Learned estimates of DFT results for known or invented materials (not first-principles results).

As2Te3(100)/Ag2HfF6(10-10) [P-31m] junction | ML-r2SCAN+rVV10 (remark: this method failed a lab check) | work of separation per unit area: 0.4 J/m2
Pm-3m Ni3Si(110) on Pnma SrIn2O4(001) | ML-r2SCAN+rVV10 (remark: this method failed a lab check) | work of separation per unit area: 2.2 J/m2
SrAs(10-10)/Si(111) junction | ML-r2SCAN+rVV10 (remark: this method failed a lab check) | work of separation per unit area: 2.0 J/m2
Cmcm TiSi2(021) on R3m InSe(0001) | ML-r2SCAN+rVV10 (remark: this method failed a lab check) | work of separation per unit area: 0.3 J/m2
Pnnm FeSe2(101) on I-42d CuAlSe2(101), fit 2 | ML-r2SCAN+rVV10 (remark: this method failed a lab check) | work of separation per unit area: 0.6 J/m2
TmAu(110)/BaTe(100) junction | ML-r2SCAN+rVV10 (remark: this method failed a lab check) | work of separation per unit area: 0.8 J/m2
Pnma Ba3GeO(010) on P-1 HfZrO4(101) [baddeleyite (-101)] | ML-r2SCAN+rVV10 (remark: this method failed a lab check) | work of separation per unit area: 1.5 J/m2
Fm-3m BaF2(111) on F-43m InSb(100) | ML-r2SCAN+rVV10 (remark: this method failed a lab check) | work of separation per unit area: 0.4 J/m2